Output of a DFT surrogate for known or invented materials (not simulated directly)

formula & functional & remark & electron barrier from the first layer into the second [eV] \\
\hline
AgNbO3/KTa0.5Nb0.5O3 on K0.5Ag0.5TaO3(001) & an ML model of a dielectric-dependent hybrid+SOC & this method failed a lab check & 0.3 \\